# Output of a DFT surrogate

Task: estimate the ML-r²SCAN result for PdSi4O4 [P1, No. 1].
Answer: mean lattice thermal conductivity with one isotope of each element at 300 K by the Boltzmann equation in r2SCAN 8 W/(m K)

Task: estimate the ML-r²SCAN result for a ScTlTe3(010) slab [Pna21, No. 33].
Answer: ionization energy 5.0 eV

Task: estimate the ML-r2SCAN+rVV10 result for Cu3NbSe3S [R3m].
Answer: mean lattice thermal conductivity with one isotope of each element at 300 K by the Boltzmann equation in r2SCAN 6 W/(m K)

Task: estimate the ML-r²SCAN result for Sn24Mo7Fe [Fmmm].
Answer: formation energy 0.1 eV per atom

Q: What does ML-r²SCAN give for a neutral aluminum monovacancy (V_Al) in Ti3Al (trititanium aluminide) [Pm-3m, No. 221] (μ_Al at the Al-rich limit)?
A: The formation energy is 3.8 eV.

Q: What does ML-r2SCAN+rVV10 with HSE06 band edges give for a CuInSe2(110)/GaAs(110) stack, lattice match 2?
A: The valence offset (film less substrate) is -0.3 eV.

Q: What does ML-r2SCAN+rVV10 with HSE06 band edges give for NbAs(001) on a Cu2ZnSnS4(100) substrate (remark: this method failed a lab check)?
A: The electron barrier is 0.6 eV.

Task: estimate the ML-HSE result for Cu5La3Ca2Se10 [P1, No. 1].
Answer: electronic permittivity 7.7